In place of calculations or measurements, all entries below give a machine-learned model's estimate of what the named method would yield. Some random noise has been added.

In estimated HSE06, the pairing energy (isolated neutral defects minus neutral pair, positive if bound) associated with the nearest-neighbour configuration of In substituting for Si and an interstitial Hf atom in Si is 1.8 eV.
Modelling substitutional As and an extra Pt atom between lattice sites on neighbouring sites in Si (Fd-3m) with estimated HSE06, one finds that the pair binding energy (energy of the isolated neutral defects minus that of the neutral pair) is 0.1 eV.
Next is a pair of adjacent defects in silicon comprising Zr on the Si sublattice and vanadium at an interstitial site, where estimated HSE06 puts the neutral-pair binding energy at 1.15 eV.
Q: What is the estimated HSE06 incremental binding energy (separate cluster and interstitial minus the combined complex, all neutral) for Ge containing the Ag_i defect attached to a vacancy whose nearest neighbours include four Si? A: about 3.74 eV.
Question: For a pair of adjacent defects in SiGe comprising a single N atom replacing Ge and the Si vacancy, what is the neutral-pair binding energy in estimated HSE06? Answer: 2.72 eV.
The neutral-pair binding energy (positive when the pair is more stable than its separate neutral parts) for the nearest-neighbour pair of Ni on the Ge sublattice and a single Li atom replacing Ge in Ge, according to estimated HSE06, is 0.9 eV.
Density functional theory with estimated HSE06 puts the binding energy (cost of moving the two defects far apart, all species neutral) for substitutional Ta next to the Cl_i defect in Ge (Fd-3m) at 1.6 eV.
Estimated HSE06 puts the neutral complex binding energy for the first-neighbour pair formed by interstitial Li and F on a host lattice site in germanium at 1.66 eV.
The estimated HSE06 defect-pair binding energy for Be at a site normally held by Si and a single S atom replacing Ge on neighbouring sites in SiGe, ordered as zinc blende (the real alloy is random) (remark: all defects neutral) is about 2.5 eV.
